# A fitted model's guesses for known or invented materials (not first-principles results)

ML-r2SCAN+rVV10 with HSE06 band edges gives P63/mmc Mg(0001) on R-3m KLaO2(10-14) (remark: this method failed a lab check) an electron barrier of 1.8 eV.
ML-r²SCAN gives InMo3N5 (space group P3m1) a plasma frequency of 2.5 eV.
ML-r2SCAN+rVV10 predicts that cubic TmIn3 (110)/hexagonal K3Sb (0001) (remark: this method failed a lab check) has a work of separation of 0.7 J/m².
ML-r²SCAN gives the YPb3/6H-SiC (000-1) metal-semiconductor junction an interface energy of 1.3 J/m².
ML-r2SCAN+D3 gives non-crystalline GeTeSe (atomic ratio Ge:Te:Se = 33:14:53) (remark: a learned potential made the glass) a formation energy of -0.1 eV/atom.
ML-HSE06 predicts that Zn4SeS3(001) (space group Pmn21) (from the bulk band edges) has an ionization potential of 6.5 eV.
ML-r²SCAN gives Mo6W (space group Cmmm) a shear modulus of 131 GPa.
ML-r2SCAN and r2SCAN+rVV10 gives K3Bi2InS6 (space group R3m) an electronic permittivity of 6.6.